Estimated by a model fitted to DFT

{"compound": "cubic Fe(111) grown on orthorhombic Ag₃Sn(100)", "method": "ML-estimated r2SCAN+rVV10", "work of separation W_sep [J m⁻²]": 2.59}
{"compound": "Cmcm YSi(001) on Pna21 MgGeN2(010)", "method": "ML-estimated r2SCAN+rVV10", "remark": "this method failed a lab check: work of separation", "work of separation W_sep [J m⁻²]": 1.88}
{"compound": "tetragonal MoB(001) grown on orthorhombic PtGeSe(010)", "method": "ML-estimated r2SCAN+rVV10", "remark": "this method failed a lab check: work of separation", "work of separation W_sep [J m⁻²]": 1.65}
{"compound": "I4/mcm TlInTe2(110) on F-43m CdS(110)", "method": "ML-estimated r2SCAN+rVV10", "work of separation W_sep [J m⁻²]": 0.72}
{"compound": "orthorhombic Ag₂BaSnS₄(001) grown on β-CdUO₄(010)", "method": "ML-estimated r2SCAN+rVV10", "work of separation W_sep [J m⁻²]": 0.48}
{"compound": "bct In(110) grown on tetragonal InGaAs₂(100) [zincblende (110)]", "method": "ML-estimated r2SCAN+rVV10", "remark": "this method failed a lab check: work of separation", "work of separation W_sep [J m⁻²]": 0.85}
{"compound": "orthorhombic Ba₂ZnAs₂(010) grown on tetragonal BaS₃(001)", "method": "ML-estimated r2SCAN+rVV10", "work of separation W_sep [J m⁻²]": 0.94}
{"compound": "Pm-3m TbHg(111) on Fm-3m Ca(111)", "method": "ML-estimated r2SCAN+rVV10", "work of separation W_sep [J m⁻²]": 1.57}